README: all listed values are machine-learned estimates of what the stated method would give and should not be cited as calculations or measurements. Some random noise has been added.

Here the work of separation for the Cu(111)/SrO-ended SrTiO3(001) (cubic perovskite structure) interface after the addition of 9.2e14 Cr atoms per square centimetre (remark: this method failed a lab check: a work of adhesion's change between two substrates) is given by surrogate r2SCAN+rVV10 as 1.50 J/m2.
System: a pair of adjacent defects in Ge (Fd-3m) comprising the Hf_i defect and substitutional Au; functional: surrogate HSE06; neutral binding energy (referenced to the two isolated neutral defects, positive if pairing is favoured): 1.81 eV.
For reference, the surrogate HSE06 pair stabilization energy (energy saved by combining two neutral defects into a neutral complex) for a complex of the C-on-P substitution and Bi on the P sublattice at nearest-neighbour separation in InP (F-43m) is about 0.1 eV.
The value we adopt for the surrogate HSE06 binding energy (drop in energy from two distant neutral defects to one neutral pair) of InP (F-43m) with one O atom in place of a host P atom sitting right next to Sc occupying one In site is about 0.9 eV.
What does surrogate r2SCAN+rVV10 give for the impurity-modified work of separation of Cd(0001) deposited over 13.5 atoms/nm² of Al on LiNbO3(11-20) (lithium niobate structure) (remark: this method failed a lab check: a work of adhesion's change between two substrates)? about 0.99 J/m2.
If surrogate r2SCAN is used for the IrO2/Si(001) heterointerface hosting P on the Si sublattice (remark: an idealized interface), the resulting minimum segregation energy (interface minus semiconductor interior, at the most favourable site) is -1.65 eV.
Estimated segregation energy (best interface site versus semiconductor bulk, negative values favour pile-up) for Sn on the Si sublattice at the boundary between SiGe(110) and a film of Mo (remark: an idealized interface) (surrogate r2SCAN): -0.52 eV.
With surrogate HSE06, the binding energy for the first-neighbour pair formed by Zn at an interstitial site and La occupying one Si site in silicon (remark: all defects neutral) is 2.74 eV.
Based on surrogate r2SCAN, the relaxed work of separation (impurity left on the energetically preferred surface) for an overlayer of Ni(001) on MgO(001) (rock salt structure) with an amount of C equivalent to 0.62 ML at the buried interface (remark: not checked against measurements) is estimated at 0.3 J/m2.
Next is the nearest-neighbour configuration of a vacancy left by a missing Ga atom and Ba at a site normally held by Ga in GaAs, where surrogate HSE06 puts the pair binding strength (energy by which the neutral pair lies below its separate neutral constituents) at 1.2 eV.
Property: dopant segregation energy (positive if the dopant prefers the semiconductor interior to every interface site); system: one Zr atom in an interstitial position placed at the WB-on-Si(110) interface (remark: an idealized interface); surrogate r2SCAN value: -3.24 eV.
This section concerns one C atom in place of a host Si atom sitting between the In (body-centred tetragonal) film and the Si(111) surface (remark: an idealized interface), whose segregation energy (negative when the best interface site is more stable than a site inside the semiconductor) in surrogate r2SCAN is -0.1 eV.
The value we adopt for the surrogate r2SCAN+rVV10 relaxed work of separation of an overlayer of Sn(100) on anti-anatase-type Mo2N(101) with F at a dose of 1.3e15 cm^-2 at the buried interface (remark: this method has passed no lab check, and failed one on pairs that react) is about 0.7 J/m2.
Surrogate r2SCAN puts the relaxed adhesion energy (work per area to split the interface, minimized over which surface keeps the impurity) for an overlayer of Sr(001) on ZrC(001) (rock salt structure) with H at an areal density of 7.0 nm^-2 at the buried interface (remark: not checked against measurements) at about 0.9 J/m².
Here the defect-pair binding energy (all species neutral, positive for attraction) for the 1NN complex of the Mn_i defect with interstitial Al in HfO2 (P21/c) is given by surrogate HSE06 as 0.1 eV.
For a system consisting of Ga on a host lattice site at the interface of Si(111) with an overlayer of Au3Zn (relaxed from COD 1510522) (remark: an idealized interface), the surrogate r2SCAN interface segregation energy (referenced to the dopant inside the semiconductor, negative if the best interface site attracts it) is -0.7 eV.
Evaluating the interstitial binding energy (relative to the existing neutral cluster and a distant neutral interstitial, positive if bound) for Co at an interstitial site held at the dopant-decorated vacancy Bi3V in Si (Fd-3m) with surrogate HSE06 gives about 1.1 eV.
